Estimates from a network trained on simulations for known or invented materials (not simulated directly).

[ML-r²SCAN+rVV10 with HSE06 band edges] CdO(100)/KTbS2(0001) stack (remark: 4f levels left out): valence band offset (CdO relative to KTbS2) = -1.34 eV
[ML-r²SCAN+rVV10] a-Ta43C23N25O9 (mass density 2.773 g cm⁻³) (remark: a learned potential made the glass): elastic modulus (E) = 293 GPa
[ML-r²SCAN] a-Hf0.43Zr0.35Al0.22O1.698N0.128 (remark: a learned potential made the glass): total dielectric constant (electronic + ionic) = 19.5
[ML-HSE06] CeNiSb (No. 216), Sb vacancy defect (Vac_Sb) (remark: further charges may be stable): trap level Et − Ev (+1/0) = 0.41 eV
[ML-r²SCAN+U] (01-12) NiSiF6 surface (No. 148): VBM depth below vacuum = 9.69 eV
[ML-HSE06] Cu2MgO4 (No. 88), La substituting for Mg (La_Mg) (remark: further charges may be stable): trap level Et − Ev (+1/0) = 1.98 eV
[an ML model of the study of a defect (r²SCAN, against HSE06's band edges)] Ca5Ga6O14 (No. 36), Mg substituting for Ga (Mg_Ga) (remark: further charges may be stable): defect formation energy E_f (EF at midgap, most favorable chemical potentials) = 0.83 eV
[ML-HSE06 on a learned potential's paths] ordered K0.5Li0.5LuSe2 (No. 149), diffusion of interstitial Lu, ion charge: 1, path: the easiest: Em = 1.47 eV
[ML-r²SCAN+U+rVV10] La5As2O10Cl (C2/m), (110) surface: VBM depth below vacuum = 5.39 eV
[an ML model of a learned potential] SiAlON glass (25.6 at.% Si, 12.6 at.% Al, 45.1 at.% O and 16.7 at.% N): ρ = 2.65 g cm⁻³
[ML-r²SCAN+rVV10] Mo2B(211)/bcc W(110) junction (remark: this method failed a lab check): separation work = 6.00 J/m²
[ML-r²SCAN+rVV10] Bi(0001)/TiN(110) (remark: this method failed a lab check): ideal work of separation (W_sep) = 1.18 J/m²
[ML-r²SCAN] Zr (No. 194), dilute Ca solute: solution energy relative to the elemental solute = 1.10 eV
[ML-HSE06+D3] zinc-blende Ge0.5Sn0.5: predicted band gap = 0.31 eV
[an ML model of a dielectric-dependent hybrid with spin–orbit coupling] K0.5Ag0.5Ta0.5Nb0.5O3/YInO3, pseudomorphic on SrTiO3(001) (remark: this method failed a lab check): conduction band offset (YInO3 relative to K0.5Ag0.5Ta0.5Nb0.5O3) = 1.75 eV
[ML-r²SCAN with HSE06's shift] a-Zr28As23S49 (remark: a learned potential made the glass; this method failed a lab check): predicted optical band gap (Tauc) = 1.95 eV